A fitted model's guesses for materials that may not exist (not simulated directly):

Compound & Symmetry & Functional & Hole effective mass m_p* [mₑ] \\
\hline
Cs3Sr2NpO6 & R3 & ML-r²SCAN & 26 \\
Ag4CuI5 (silver copper iodide) & I-4, no. 82 & ML-r²SCAN+rVV10 & 1.2 \\
AgGeF3 & Pbca & ML-r²SCAN & 3 \\
Rb2SrNpSe4 (rubidium strontium neptunium selenide) & P2/m, no. 10 & ML-r²SCAN+rVV10 & 1.4 \\